Predictions of a model fitted to DFT for real and hypothetical materials (not first-principles results).

When the (010) facet of monoclinic Ca2As2O7 (space group C2/m) (from the bulk band edges) is calculated with ML-r²SCAN+U, the valence band maximum below the vacuum level is 6.30 eV.

When the (101) facet of tetragonal GaMg2AgO4 (space group I-42m) (from the bulk band edges) is calculated with ML-r2SCAN, the valence band maximum below the vacuum level is 5.48 eV.

We ran ML-r2SCAN on the (110) facet of tetragonal InBN2 (space group I-42d) (from the bulk band edges) and found that its valence band maximum below the vacuum level is 5.40 eV.

We ran ML-HSE06 on the (102) facet of orthorhombic Al5Ba2As5 (space group Pnma) (from the bulk band edges) and found that its valence band maximum below the vacuum level is 3.67 eV.

When the (010) facet of monoclinic Ta2Sn3CaO12 (space group C2/c) (from the bulk band edges) is calculated with ML-r2SCAN, the valence band maximum below the vacuum level is 7.57 eV.

We ran ML-HSE06 on the (10-10) surface of Lu2ScN3 (space group P-3m1) (from the bulk band edges) and found that its valence band maximum below the vacuum level is 4.03 eV.

We ran ML-r2SCAN on the (10-1) facet of monoclinic CaSeO3 (space group P2_1/m) (from the bulk band edges) and found that its valence band maximum below the vacuum level is 6.34 eV.

When the (221) surface of SrZrO3 (space group Pm-3m) (from the bulk band edges) is calculated with ML-r2SCAN, the valence band maximum below the vacuum level is 5.48 eV.

We ran ML-HSE06 on the (010) facet of monoclinic Li8Ge2TeSe7 (space group P2_1/m) (from the bulk band edges) and found that its valence band maximum below the vacuum level is 5.79 eV.

We ran ML-r2SCAN on the (112) facet of tetragonal BGaP2 (space group P-4m2) (from the bulk band edges) and found that its valence band maximum below the vacuum level is 5.32 eV.

We ran ML-r²SCAN+rVV10 on the (110) facet of cubic BaSe (space group Fm-3m) (from the bulk band edges) and found that its valence band maximum below the vacuum level is 4.62 eV.